- AlGaAs (Al content 18.75%)/In0.375Al0.125Ga0.5As interface, pseudomorphic on In0.6875Al0.3125As(110): ML-HSE06+SOC predicted band gap Eg of In0.375Al0.125Ga0.5As 0.632 eV
- Ge/MgSSe (Se content 75%) interface, pseudomorphic on Ge(110): ML-HSE06+SOC predicted band gap Eg of MgS0.25Se0.75 3.52 eV
- AlAs/InAlAs (In content 18.75%) interface, pseudomorphic on GaAs0.75P0.25(001): ML-HSE06+SOC predicted band gap Eg of In0.1875Al0.8125As 1.70 eV
- Ge/CdS on Al0.875Ga0.125P(001): ML-HSE06+SOC predicted band gap Eg of CdS 1.92 eV
- GaSb/In0.0625Ga0.9375As0.125Sb0.875 interface, pseudomorphic on In0.0625Ga0.9375Sb(001): ML-HSE06+SOC predicted band gap Eg of In0.0625Ga0.9375As0.125Sb0.875 0.358 eV
- In0.1875Ga0.8125As/In0.1875Al0.8125As on InP(001): ML-HSE06+SOC predicted band gap Eg of In0.1875Al0.8125As 1.75 eV
- InAlAs (In content 37.5%)/InAlAs (In content 31.25%) interface, pseudomorphic on GaAs(110): ML-HSE06+SOC predicted band gap Eg of In0.3125Al0.6875As 1.56 eV
- AlAsP (P content 62.5%)/In0.25Ga0.75As0.5P0.5 interface, pseudomorphic on AlAs0.9375P0.0625(001): ML-HSE06+SOC predicted band gap Eg of In0.25Ga0.75As0.5P0.5 1.54 eV
- ZnSe/In0.0625Al0.625Ga0.3125As0.875Sb0.125 interface, pseudomorphic on GaAs(110): ML-HSE06+SOC predicted band gap Eg of In0.0625Al0.625Ga0.3125As0.875Sb0.125 1.52 eV
- In0.625Al0.375As/AlP on GaAs(001): ML-HSE06+SOC predicted band gap Eg of AlP 1.89 eV
- In0.125Al0.5625Ga0.3125N/In0.0625Al0.375Ga0.5625N interface, pseudomorphic on In0.125Ga0.875N(0001): ML-HSE06+SOC predicted band gap Eg of In0.0625Al0.375Ga0.5625N 3.47 eV
- CdSe/InAlAs (In content 6.25%) interface, pseudomorphic on ZnTe(001): ML-HSE06+SOC predicted band gap Eg of In0.0625Al0.9375As 1.39 eV
- GaAsP (P content 6.25%)/AlAs interface, pseudomorphic on GaAs(110): ML-HSE06+SOC predicted band gap Eg of AlAs 1.97 eV
- SiGe (Ge content 93.75%)/SiGe (Ge content 50%) interface, pseudomorphic on Si(001): ML-HSE06+SOC predicted band gap Eg of Si0.5Ge0.5 0.77 eV
- AlAsP (P content 12.5%)/In0.5Ga0.5As0.3125P0.6875 interface, pseudomorphic on GaAs(001): ML-HSE06+SOC predicted band gap Eg of In0.5Ga0.5As0.3125P0.6875 1.53 eV
- In0.0625Al0.5Ga0.4375N/MgZnO (Mg content 6.25%) interface, pseudomorphic on ZnO(10−10): ML-HSE06+SOC predicted band gap Eg of Mg0.0625Zn0.9375O 2.72 eV
- ZnCdTe (Zn content 75%)/AlGaSb (Al content 6.25%) interface, pseudomorphic on In0.25Al0.75As(001): ML-HSE06+SOC predicted band gap Eg of Al0.0625Ga0.9375Sb 0.66 eV
- In0.5Al0.0625Ga0.4375As/In0.0625Al0.625Ga0.3125As interface, pseudomorphic on InP(001): ML-HSE06+SOC predicted band gap Eg of In0.0625Al0.625Ga0.3125As 1.56 eV
- In0.1875Al0.25Ga0.5625As/In0.5625Al0.4375As0.75P0.25 interface, pseudomorphic on InP(001): ML-HSE06+SOC predicted band gap Eg of In0.5625Al0.4375As0.75P0.25 1.49 eV
- InAlAs (In content 62.5%)/In0.4375Al0.5625As0.625P0.375 interface, pseudomorphic on In0.6875Ga0.3125P(001): ML-HSE06+SOC predicted band gap Eg of In0.4375Al0.5625As0.625P0.375 1.99 eV
- InAsP (P content 62.5%)/Al0.5Ga0.5As0.125Sb0.875 interface, pseudomorphic on InP(110): ML-HSE06+SOC predicted band gap Eg of Al0.5Ga0.5As0.125Sb0.875 0.92 eV
- InGaAs (In content 75%)/In0.0625Al0.5625Ga0.375As0.4375Sb0.5625 interface, pseudomorphic on InP(001): ML-HSE06+SOC predicted band gap Eg of In0.0625Al0.5625Ga0.375As0.4375Sb0.5625 1.41 eV
- Al0.25Ga0.75As0.75Sb0.25/AlGaSb (Al content 31.25%) interface, pseudomorphic on In0.4375Al0.5625P(001): ML-HSE06+SOC predicted band gap Eg of Al0.3125Ga0.6875Sb 0.619 eV
- GaAsP (P content 18.75%)/In0.5625Al0.3125Ga0.125As interface, pseudomorphic on AlP(001): ML-HSE06+SOC predicted band gap Eg of In0.5625Al0.3125Ga0.125As 0.99 eV
- In0.625Al0.0625Ga0.3125As0.8125Sb0.1875/In0.125Ga0.875As0.5Sb0.5 on InP(001): ML-HSE06+SOC predicted band gap Eg of In0.125Ga0.875As0.5Sb0.5 0.612 eV
- In0.25Al0.5625Ga0.1875As/In0.25Al0.3125Ga0.4375As0.0625P0.9375 on GaP(001): ML-HSE06+SOC predicted band gap Eg of In0.25Al0.3125Ga0.4375As0.0625P0.9375 1.95 eV
- AlP/GaAsP (P content 56.25%) interface, pseudomorphic on GaAs(001): ML-HSE06+SOC predicted band gap Eg of GaAs0.4375P0.5625 1.71 eV
- Si0.125Ge0.8125Sn0.0625/Cd0.1875Mg0.8125S on Zn0.3125Cd0.6875Se(110): ML-HSE06+SOC predicted band gap Eg of Cd0.1875Mg0.8125S 3.12 eV
- InGaSb (In content 50%)/InP interface, pseudomorphic on In0.82Al0.18As(001): ML-HSE06+SOC predicted band gap Eg of InP 1.16 eV
- Mg0.375Cd0.1875Zn0.4375O/InAlN (In content 12.5%) interface, pseudomorphic on GaN(10−10): ML-HSE06+SOC predicted band gap Eg of In0.125Al0.875N 3.98 eV
- InAsP (P content 62.5%)/In0.25Al0.75As0.5625Sb0.4375 interface, pseudomorphic on InP(001): ML-HSE06+SOC predicted band gap Eg of In0.25Al0.75As0.5625Sb0.4375 1.49 eV
- In0.1875Al0.8125P/Al0.125Ga0.875As0.625Sb0.375 on GaAs(110): ML-HSE06+SOC predicted band gap Eg of Al0.125Ga0.875As0.625Sb0.375 0.96 eV